Formula; Symmetry; Method; Result
NiGe2O6; P321, No. 150; ML-r²SCAN+U and HSE06; ion-clamped dielectric constant 6.13
MnTiF6 (manganese hexafluorotitanate); P-1, No. 2; ML-r²SCAN+U and HSE06; ion-clamped dielectric constant 2.40
Ba6Be3TeSe3S5; Imm2; ML-r²SCAN and r²SCAN+rVV10; ion-clamped dielectric constant 5.16
Sr3AlN3; P2_1/c, No. 14; ML-DFT-HSE06; ion-clamped dielectric constant 5.22
Bi2GeSe4; R-3m, No. 166; ML-DFT-r2SCAN; electronic part of the relative permittivity at the r²SCAN level 19.9
Sr4SiN4; P2_1/c, No. 14; ML-DFT-r2SCAN; electronic part of the relative permittivity at the r²SCAN level 5.45
Sr7Mn4O15; P2_1/c, No. 14; ML-r²SCAN+U and HSE06; ion-clamped dielectric constant 4.40
Sm3ScO6; Pnma, No. 62; ML-DFT-r2SCAN; ion-clamped dielectric constant 4.20
Ho3CuGeS7; P6_3, No. 173; ML-DFT-r2SCAN; electronic part of the relative permittivity at the r²SCAN level 7.13
La2O2S (lanthanum oxysulfide); P-3m1, No. 164; ML-DFT-r2SCAN; ion-clamped dielectric constant 4.80
CH5N3; Cccm; ML-DFT-HSE06; ion-clamped dielectric constant 2.47
Ag6SeO6; R-3, No. 148; ML-DFT-r2SCAN; ion-clamped dielectric constant 6.69
CaBiLiS3; P2_1/m, No. 11; ML-DFT-HSE06; ion-clamped dielectric constant 6.58
Ti2Pt2IrSb; I-42d, No. 122; ML-DFT-HSE06; ion-clamped dielectric constant 16.9
Mg13Zn2Si3Te18S3; P-1, No. 2; ML-r²SCAN and r²SCAN+rVV10; ion-clamped dielectric constant 5.67
Mn3Zn16Se18O; P4/mcc; ML-DFT-r2SCAN; ion-clamped dielectric constant 6.45